Estimates, from a fitted model

# ML-estimated band gap [eV]; ML-estimated total thermal conductivity [W/(m K)]; ML-estimated formation enthalpy [eV atom⁻¹]; ML-estimated bulk modulus [GPa]
Li<sub>0.8</sub>Cs<sub>0.2</sub>Cl is 8.47 1.1 -2.2 22.9
CrI0.3Cl2.7 is 1.90 1.7 -1.3 21.5
Cs<sub>3</sub>Bi<sub>1.51</sub>Sb<sub>0.49</sub>Br<sub>9</sub> is 2.47 0.23 -1.3 13.1
Rb3In3Mo2Se8S2 is 1.74 0.9 -0.9 18.4
Ag<sub>3</sub>Sb<sub>0.85</sub>Cl<sub>0.15</sub>Se<sub>4</sub> is 0.94 0.33 -0.15 36.5
Tl<sub>1.5</sub>Na<sub>0.5</sub>TeS<sub>3</sub> is 1.76 0.53 -0.33 22.1
Sn<sub>0.5</sub>Ge<sub>0.5</sub>Se is 0.95 1.0 -0.38 37.4
Ga1 Na3 Si2 is 1.02 1.6 -0.12 28.1
B2CdS4 is 3.48 3.2 -0.59 55
Br2 Cu1 H6 N2 is 2.70 1.2 -0.44 18.9
Ho1 Mg3 Mo1 P5 is 0.73 2.8 -0.9 89
In<sub>0.94</sub>Ga<sub>0.06</sub>N is 1.04 40 -0.12 133
Ca2 O12 Se3 is 4.80 3.0 -1.5 36.6
Cd<sub>0.57</sub>Sr<sub>0.43</sub>O is 2.92 3.6 -2.1 111
In1 Li1 O10 Te4 is 3.85 1.2 -1.4 42.5
K2 N2 Sn1 is 1.75 4.2 -0.19 47.7
Mg3MoP4 is 1.31 5.5 -0.59 70
Ag3 Mn2 P3 Se8 is 1.83 1.0 -0.33 37.1
Ge1 Na2 Pd2 S6 is 1.85 2.0 -0.69 26.8
K4Ge3Se14 is 1.97 0.9 -0.64 16.2
Pd0.97Pt0.03PbO2 is 1.15 3.2 -0.9 80
Cu1 Ho1 S1 Te1 is 1.51 1.4 -1.3 62
Ba3Sn0.25Bi2.75Se8 (Pnma) is 0.88 0.48 -1.2 37.9
SrZn<sub>0.6</sub>Mn<sub>0.4</sub>Ge<sub>2</sub>O<sub>6</sub> is 3.42 2.0 -2.3 99
As2 Mn1 Se4 is 1.12 2.3 -0.35 25.8
ScAgP1.2Bi0.8Se6 is 1.17 0.9 -0.61 36.9
Al1 Li1 S1 Se1 (I-42d, no. 122) is 4.29 5.8 -1.4 48.4
Sr<sub>2</sub>ZrSn<sub>0.96</sub>Ti<sub>0.04</sub>O<sub>6</sub> is 4.24 3.9 -3.1 157
O4 Pb1 Rb1 V1 is 3.07 1.2 -2.1 30.2
K<sub>0.8</sub>Fe<sub>1.44</sub>Ni<sub>0.16</sub>Se<sub>2</sub> is 0.58 1.7 -0.72 23.7
Mo<sub>0.96</sub>W<sub>0.04</sub>S<sub>0.28</sub>Se<sub>1.72</sub> is 1.61 20 -0.8 48.8
Li2 Rb2 S4 Ti1 is 3.01 1.2 -1.5 20.7